Predictions of a model fitted to DFT

Calculations on Ti0.75Cu0.2B0.05 glass with ML-r2SCAN (remark: a learned potential made the glass; the modulus is about 15% above a fully relaxed glass's) yield a Young's modulus (Y) of 96 GPa. Calculations on Ag0.64Bi0.03As0.13Sb0.2 glass with ML-r2SCAN+rVV10 (remark: a learned potential made the glass) yield a Young's modulus (Y) of 45.4 GPa. With ML-r2SCAN+rVV10, we obtain for amorphous SiBAlCaOxNy (Si:B:Al:Ca = 62:18:10:10, O:N = 45:55) (remark: a learned potential made the glass) a Young's modulus (Y) of 138 GPa. Calculations on amorphous Te0.35Nb0.31In0.29Ti0.05O2.01 with ML-r2SCAN+rVV10 (remark: a learned potential made the glass) yield a Young's modulus (Y) of 67 GPa. With ML-r2SCAN+rVV10, we obtain for amorphous Ga0.42Ge0.33Sn0.17Hf0.08O1.79 (remark: a learned potential made the glass) a Young's modulus (Y) of 103 GPa. With ML-r2SCAN+rVV10, we obtain for amorphous Si0.38Zr0.34B0.2P0.08O1.94 (remark: a learned potential made the glass) a Young's modulus (Y) of 68 GPa. With ML-r2SCAN+rVV10, we obtain for amorphous Ge0.24Sb0.06Te0.05Se0.65 (remark: a learned potential made the glass) a Young's modulus (Y) of 15.0 GPa. Calculations on amorphous Zn0.49Mg0.34Ga0.1W0.07O1.19 with ML-r2SCAN+rVV10 (remark: a learned potential made the glass) yield a Young's modulus (Y) of 100 GPa.